Estimates, from a fitted model

Columns: ML-estimated elastic constant C11 [GPa]; ML-estimated average atomic volume [Å³]; ML-estimated thermal conductivity [W/(m K)]
RuGe2 277 15.29 6.1
Zr2Y2O7 311 13.08 2.2
Mn5Si6 (P6_3/mcm) 321 12.01 9
Co5Ga3 237 11.96 16
Er0.75Gd0.25Co4Ga (P6/mmm) 195 14.12 12
Rb2PbSe2O8 69 16.38 0.9
W3P7 353 14.73 17
Pd0.48Pt0.52 310 14.86 70
ordered AlAs0.25P0.75 134 21.0 26
TlZnF3 127 14.24 1.8
Fe0.3Ge3.7 143 18.57 13
Nb3Pt0.5Ni0.5 361 16.72 9
Rb7Cu3Cl13 27.6 30.0 1.0
KCl2 21.4 29.7 1.2
SrRh2Sb2 128 22.1 13
Gd6Ho2O22Si3Sn2 232 12.99 1.9
Na4SrO3 107 15.21 4.9
Zr0.96Ti0.04C 462 13.14 31
Mo0.93Re0.07 461 15.45 90
Cd0.99Zn0.01Te 53 33.1 4.1
Zn0.94Pd0.06 141 14.83 63
Zr0.89Hf0.11 143 23.1 17
scandium(II) oxide 381 11.30 37
Cd2Ge 90 22.7 12